ML estimates for possibly hypothetical materials (not first-principles results):

| formula | theory | band offset VBM(TaVO5) − VBM(Sr2TiO4) [eV] |
|---|---|---|
| TaVO5(100)/Sr2TiO4(001) stack | ML-r2SCAN+rVV10 with HSE06 band edges | -2.6 |